Source of all values: a machine-learned model estimating the named method's output, not calculations or measurements. Some random noise has been added.

At the ML-predicted HSE06 level, the trapping energy (energy released when the neutral cluster binds one more neutral interstitial) for F at an interstitial site bound to a vacant site bordered by two Te in substitutional positions in silicon is 2.47 eV.
In the case of one F atom in an interstitial position bound to a complex of one vacancy and two C on adjoining lattice sites in germanium, the neutral-interstitial binding energy from ML-predicted HSE06 is about 1.9 eV.
Question: For Mn at an interstitial site attached to the dopant-decorated vacancy BeV in germanium (remark: all defects neutral), what is the incremental interstitial binding energy in ML-predicted HSE06? Answer: about 3.4 eV.
The ML-predicted HSE06 prediction for the attachment energy (one extra neutral interstitial joining a neutral cluster, positive if bound) of the H_i defect added to the vacancy-dopant cluster Ga4V in Ge is 2.3 eV.
System: substitutional Y on the Si site paired with vanadium at a site normally held by Ge at nearest-neighbour distance in SiGe (F-43m); functional: ML-predicted HSE06; pair stabilization energy (energy saved by combining two neutral defects into a neutral complex): 2.9 eV.
Result for SiGe (F-43m) containing an interstitial C atom and Hf at a site normally held by Ge as nearest neighbours, ML-predicted HSE06 level, neutral-pair binding energy (positive when the pair is more stable than its separate neutral parts): about 2.1 eV.
Note that the ML-predicted HSE06 defect binding energy (pair and separate parts all uncharged, positive means bound) for Sr occupying one Si site directly beside a single Hf atom replacing Si in SiGe (F-43m) is about 1.1 eV.
ML-predicted HSE06 | the first-neighbour pair formed by Zn substituting for Si and one Be atom in place of a host Si atom in silicon | defect binding energy (pair and separate parts all uncharged, positive means bound) | 1.5 eV
The ML-predicted HSE06 number for the interstitial trapping energy (energy before capture minus energy after, neutral charge states throughout) of the Sc interstitial bound to a single Be2V defect in silicon is about 3.68 eV.
For an extra Zn atom between lattice sites attached to the In3V cluster in Si (Fd-3m), the incremental binding energy (separate cluster and interstitial minus the combined complex, all neutral) expected from ML-predicted HSE06 is 2.4 eV.
ML-predicted HSE06 | a defect pair in SiGe with one Sb atom in place of a host Ge atom next to the Ge vacancy | binding energy (neutral pair relative to its separate neutral parts, positive if bound) | 1.6 eV
